BaAg2SiSe4 [I222] by ML-r2SCANh -> electronic contribution to the dielectric constant 6.11
tetragonal CsLiS [P4/nmm] by ML-DFT-r2SCAN -> electronic contribution to the dielectric constant 3.77
cubic PbBi12Se20 [I23] by ML-DFT-r2SCAN -> r2SCAN-calculated ε_inf 14.3
monoclinic Ag3NbO4 [P2/c] by ML-r2SCANh -> electronic contribution to the dielectric constant 5.50
NdYAl2ZnS7 [Fdd2] by ML-r2SCAN and PBEsol -> electronic contribution to the dielectric constant 5.98
BaCa2B12O21 [Pm] by ML-DFT-r2SCAN -> electronic contribution to the dielectric constant 2.67
tetragonal Na2[Nd(OH)4]Cl [P4/nmm] by ML-DFT-HSE06 -> electronic contribution to the dielectric constant 2.59
Na3B6H12S4Br [R3] by ML-DFT-r2SCAN -> electronic contribution to the dielectric constant 2.82
rhombohedral Sm3BiO6 [R-3] by ML-DFT-r2SCAN -> electronic contribution to the dielectric constant 4.50
SrRuF6 [Fm-3m] by ML-DFT-HSE06 -> electronic contribution to the dielectric constant 2.01
monoclinic CaMoF6 [C2/m] by ML-r2SCAN+U and HSE06 -> electronic contribution to the dielectric constant 2.04
Zn2MgF6 [Pnnm] by ML-r2SCAN and HSE06 -> electronic contribution to the dielectric constant 2.10